Every entry in this file is a machine-learned estimate of what the listed functional would return, not a calculated or measured result. Some random noise has been added.

This section concerns interstitial lithium next to interstitial platinum (Li_i–Pt_i) in zirconium orthosilicate (I41/amd), whose association energy (positive if bound) for neutral pair from neutral constituents in ML-predicted HSE06 hybrid DFT is 1.5 eV.
Within the ML-predicted HSE06 hybrid DFT approximation, the pairing energy (neutral defects, energy cost of separating the pair) for As at the O position neighboring an O vacancy defect in quartz-type GeO2 takes the value 1.9 eV.
The value we adopt for the ML-predicted HSE06 hybrid DFT binding energy (positive if they attract) (between neutral defects) of a S_{i}-Al_{Ge} pair in diamond-cubic germanium is 0.6 eV.
Density functional theory with ML-predicted HSE06 hybrid DFT puts the total cluster binding energy for a monovacancy with three Sb and one Ga substituted in its first shell in α-germanium (remark: all defects neutral) at 5.1 eV.
Applied to a Li interstitial next to an Ag interstitial in rutile tin dioxide (P42/mnm), ML-predicted HSE06 hybrid DFT gives the E_bind (positive = bound) for neutral pair from neutral constituents as 0.7 eV.
Turning to the Ni(111)/TiO2(101) (rutile type) stack with 8.0 Zr atoms per square nanometre between the layers (remark: not checked against measurements), the ML-predicted r2SCAN meta-GGA work of separation (relaxed separated slabs minus the joined interface, per unit area, with the impurity on its preferred side) amounts to 3.1 J/m^2.
The interfacial work of separation (both surfaces relaxed, impurity retained by the one that binds it more strongly) for an overlayer of K(110) on TaN-terminated TaN(10-11) (tungsten carbide type) with Al at a dose of 3.2e14 cm^-2 at the buried interface (remark: not checked against measurements), according to ML-predicted r2SCAN meta-GGA, is 0.7 J/m^2.
For a substitutional Te atom at the interface of MgIn (relaxed from COD 1538230) on Si(100) (remark: an idealized interface), the segregation energy (minimum dopant energy over interface sites minus its energy within the semiconductor) at the ML-predicted r2SCAN meta-GGA level of theory is -1.73 eV.
Q: What is the ML-predicted HSE06 hybrid DFT interstitial detachment energy (cost of moving the added interstitial far from the cluster, all species neutral) for a dopant-vacancy complex of composition As4V in diamond-cubic Ge (Fd-3m) after capturing an extra Mo atom between lattice sites? A: about 1.95 eV.
Within the ML-predicted HSE06 hybrid DFT approximation, the pairing energy for neutral pair from neutral constituents (energy released on pairing) for H on Si's site next to interstitial Hf in diamond cubic Si (Fd-3m) takes the value about 2.7 eV.
The ML-predicted r2SCAN meta-GGA result for the relaxed separation work (lower of the values for leaving the impurity on the film or on the substrate) of an overlayer of Ag(111) on ζ-Fe2N-structured W2C(111) with Cl at 0.92 monolayer coverage at the buried interface (remark: not checked against measurements) is about 1.0 J/m^2.
